Surrogate-model predictions

When the 3C-Ag(100)/antifluorite potassium telluride (111) interface is calculated with ML-r²SCAN+rVV10 (remark: this method failed a lab check: work of separation), the work of separation is 0.38 J m⁻².
We ran ML-r²SCAN+rVV10 on the tetragonal niobium arsenide (001)/hexagonal molybdenum phosphide (10$\bar{1}$1) interface and found that its work of separation is 4.52 J m⁻².
When the orthorhombic copper germanium telluride (010)/hexagonal aluminum diboride (10$\bar{1}$1) interface is calculated with ML-r²SCAN+rVV10, the work of separation is 0.9 J m⁻².
We ran ML-r²SCAN+rVV10 on the hexagonal LaGa$_{2}$(0001)/antifluorite dirhodium phosphide (111) interface and found that its work of separation is 2.68 J m⁻².
When the cubic copper niobium sulfide (110)/cubic lanthanum aluminate (110) interface is calculated with ML-r²SCAN+rVV10, the work of separation is 1.14 J m⁻².
We ran ML-r²SCAN+rVV10 on the cementite-type Cr$_{3}$C(010)/tetragonal Ca$_{4}$As$_{2}$O(101) interface (remark: this method failed a lab check: work of separation) and found that its work of separation is 2.32 J m⁻².
When an osmium(0001) coating on gallium phosphate (01$\bar{1}$2) is calculated with ML-r²SCAN+rVV10 (remark: this method failed a lab check: a work of adhesion's change between two substrates), the work of separation is 1.31 J m⁻².
When the fcc copper(100)/rhombohedral Zr$_{3}$O(0001) interface is calculated with ML-r²SCAN+rVV10, the work of separation is 3.76 J m⁻².